Estimates, from a fitted model

# ML-estimated energy gap [eV]; ML-estimated volume per atom [Å³]; ML-estimated bulk modulus [GPa]; ML-estimated characteristic Debye temperature [K]
BiPbOS0.55Se0.45 | 0.76 22.3 59 179
Cu9 Na4 Sb4 Te12 | 0.81 26.1 30.3 165
LaBe3P3 | 0.45 15.98 88 511
Lu₀.₈₆Eu₀.₁₄PO₄ | 7.11 11.83 159 479
Li3Sb0.21Bi1.79Cl9 | 3.30 24.4 22.5 198
Y₂.₉₉Nd₀.₀₁Ga₅O₁₂ | 4.99 11.57 177 583
Cl1 Ho21 K6 Se34 | 1.99 28.0 43.2 208
Mg0.23Mn0.77Ga2Se4 | 2.53 24.9 43.9 233